* Al2(CN2)3 [C2/m]: ML-r²SCAN electronic contribution to the dielectric constant 4.0
* La3Ir3O11 [Pn-3], Ir and La on each other's sites, charge: 0: ML-r²SCAN energy cost of swapping two nearby atoms 4.6 eV